Properties predicted by machine learning for known or invented materials.

We ran ML-RPBE on the (1 1 1) surface plane of Pt and found that its oxygen adsorption energy calculated with the RPBE functional is 1.50 eV.
We ran an ML model of the study of adsorption in HSE06 (starting from r2SCAN's structures) on the (11-20) surface of NaLi3WO5 (R-3m) and found that its fluorine adsorption energy calculated with the HSE06 hybrid functional is 1.01 eV.